Machine-learning estimates, not calculations

Compound & Symmetry & Case & Theory & Remark & Result \\
\hline
4H-SiC & - & Si_C-V_C pair & surrogate HSE06 & shallow levels aren't counted & transition level above valence band (0/-1) 2.55 eV \\
wurtzite GaN & P63mc & extra, interstitial beryllium atom beside tin at a gallium site & estimated HSE06 & shallow levels aren't counted & position of the +3/+1 level above the VBM 2.64 eV \\
rutile SnO2 & P42/mnm & interstitial Cr with Mg at a site normally held by Sn as its nearest neighbour & ML-estimated HSE06 & - & complex binding energy for total charge +2 2.94 eV \\
bixbyite In2O3 & Ia-3 & interstitial O paired with C substituting for O at nearest-neighbour distance & ML-HSE06 & - & neutral binding energy 3.83 eV \\
diamond cubic Si & Fd-3m & single H interstitial directly beside Ba at a site normally held by Si & estimated HSE06 & - & defect-pair binding energy for Ba_Si(0) + H_i(+1) → Ba_Si–H_i(+1) 1.54 eV \\
α-quartz SiO2 & - & Y at a site normally held by Si and a vacant Si site side by side & ML-HSE06 & - & fixed-charge binding energy for Y_Si(-1) + v_Si(0) → Y_Si–v_Si(-1) 3.12 eV \\
α-Al2O3 & - & nearest-neighbor pair of Zn substituting for Al and an As atom occupying an O site & ML-HSE06 & shallow levels aren't counted & +5/+4 level, VBM-referenced 0.3 eV \\
ZB InP & - & complex of F replacing a P atom and a Te atom occupying a P site & ML-predicted HSE06 & - & binding energy (positive if they attract) (between neutral defects) 0.62 eV \\
Ga2O3 & C2/m & migration of interstitial cobalt, β-phase, charge 0 & surrogate HSE06 & - & migration barrier 0.08 eV \\
diamond & - & Au replacing a C atom next to a C_i interstitial & ML-predicted HSE06 & - & binding energy associated with Au_C(-2) + C_i(-1) → Au_C–C_i(-3) 2.76 eV \\
h-BN & P63/mmc & complex of a Co interstitial and a Li interstitial & ML-predicted HSE06 & - & binding energy (attraction positive) for Co_i(+2) + Li_i(+1) → Co_i–Li_i(+3) -1.65 eV \\
Hf0.5Zr0.5O2 in hafnia's polar orthorhombic form, with Hf and Zr in alternate (001) planes & - & Cu on Zr's site next to In on Zr's site & ML-predicted HSE06 & shallow levels aren't counted & -1/-2 charge-state transition energy above the VBM 1.35 eV \\